| compound | space group | system | functional | four phonon percent of heat carrying phonons scattering |
|---|---|---|---|---|
| Na$_2$TiOS$_2$ | P2$_1$/c | at 300 K | ML-r2SCAN meta-GGA | 14.9 |
| SAu$_2$F$_8$ | P$\bar{1}$ | at 300 K | ML-r2SCAN+rVV10 | 27.1 |
| Zn$_3$SiS$_2$F$_6$ | C2 | at 300 K | ML-r2SCAN+U | 27.7 |
| CrO(OH) | Cmc21 | at 300 K | ML-r2SCAN+U+rVV10 | 4.96 |
| CaZnS2 | P3m1 | at 300 K | ML-r2SCAN meta-GGA | 10.1 |
| ScCrCO$_6$ | P$\bar{3}$1c | at 300 K | ML-r2SCAN+U | 5.05 |
| Mg4V2NiH2I14 | P2 | at 300 K | ML-r2SCAN+U+rVV10 | 11.9 |
| PtBi2F8 | P-1 | at 300 K | ML-r2SCAN+rVV10 | 14.1 |
| RbZnB$_3$O$_6$ | P$\bar{1}$ | at 300 K | ML-r2SCAN meta-GGA | 28.0 |
| Mn(SO$_3$)$_2$ | P2$_1$/c | at 300 K | ML-r2SCAN+U | 15.7 |
| Gd4Cu4As3PO4 | R3 | at 300 K | ML-r2SCAN meta-GGA | 12.0 |
| Ca3(BO3)2 | C2/c | at 300 K | ML-r2SCAN meta-GGA | 20.0 |